Estimated by a model fitted to DFT

Within surrogate r²SCAN+rVV10, Li(110) on Sr-ended SrHfO3(010) (orthorhombic perovskite structure) (remark: this method failed a lab check: a work of adhesion's change between two substrates) is found to have a work of separation of 0.96 J/m².

Within surrogate r²SCAN+rVV10, a TaN(10$\bar{1}$1) (P$\bar{6}$m2)/tetragonal Ir$_3$Si(101) stack is found to have a work of separation of 5.15 J/m².

an α-Al(110)/cubic Ni$_3$Ge(110) stack was studied in surrogate r²SCAN+rVV10, where its work of separation equals 4.5 J/m².

a Nowotny–Juza LiZnN(100)/wurtz-stannite AgCd$_2$GaS$_4$(100) stack was studied in surrogate r²SCAN+rVV10, where its work of separation equals 0.82 J/m².

a tetragonal NbPd$_3$(101)/tetragonal TiAl(001) stack was studied in surrogate r²SCAN+rVV10, where its work of separation equals 4.44 J/m².

Within surrogate r²SCAN+rVV10, a NaCl-type HgPo(110)/simple cubic Po(100) stack is found to have a work of separation of 0.75 J/m².

a D8m V$_5$Si$_3$(101)/orthorhombic BeSiN$_2$(010) stack was studied in surrogate r²SCAN+rVV10 (remark: this method failed a lab check: work of separation), where its work of separation equals 2.79 J/m².

Within surrogate r²SCAN+rVV10, an orthorhombic BaI$_2$(001)/cubic BaF$_2$(111) stack is found to have a work of separation of 0.35 J/m².